Approximate values: calculated results with some random noise added.

For Ge on Al's site next to Y on Al's site in alpha-Al2O3 (R-3c), approximate HSE06 gives the binding energy (positive if they attract) (between neutral defects) as -0.5 eV.
At the approximate r2SCAN level, the segregation energy per defect for a Σ13(320) CSL boundary in Mo containing a roomy-site monovacancy and decorated with S both in interstitial void 1 and in place of the tight-site Mo atom is about -2.8 eV.
Next is Hf on Si's site next to P on Si's site in β-Si3N4 (P63/m), where approximate HSE06 puts the metastable transition level below conduction band (-3/-4) at about 0.3 eV.
The approximate r2SCAN (VASP, relaxed, k points: 4) functional places the segregation energy from the bulk for B for Si in plane 2 (site 2, with 1 Ti and 3 Si as neighbours) at a contact of amorphous Ti0.50Si0.50 on Si, sample 16 at about -0.67 eV.
